# Output of a DFT surrogate (not simulated directly)

Ta₃Te (110) surface [Pm3̄n, cubic]
functional: ML-RPBE
RPBE-calculated carbon adsorption energy ΔE_C*: 0.99 eV

TiMn6Al6 [Imm2], (101) surface
functional: ML-r2SCAN
WF: 4.27 eV

Pt₂GeS₆ [C2/m, monoclinic]
functional: ML-HSE06
electronic dielectric constant: 9.3

Ta₃WCrSiGa₂ [Fmm2, orthorhombic]
functional: ML-LDA
compression modulus: 233 GPa

Si2Ag3GeB3O12 [I-4]
functional: an ML model of a calculation of effective masses (r²SCAN on HSE06's structure, without spin-orbit coupling)
average effective mass of holes: 7.8 mₑ

half-Heusler HoAuSn(110)/tetragonal CuInSe₂(110)
functional: ML-r²SCAN+rVV10 with HSE06 band edges
remark: 4f levels left out
valence band offset ΔEv (positive if lower in CuInSe₂): 0.92 eV

Y₈InSn₃Te₄ [R3̄m, rhombohedral]
functional: ML-r²SCAN+rVV10
enthalpy of formation: -1.24 eV atom⁻¹

Li₃Sc₇O₁₂ [C2, monoclinic], Sr incorporated on the Li sublattice
functional: an ML model of the study of a defect (r²SCAN, against HSE06's band edges, with one trapped carrier's self-interaction removed)
remark: further charges may be stable
defect formation energy at mid-gap under the most favorable growth conditions: -0.39 eV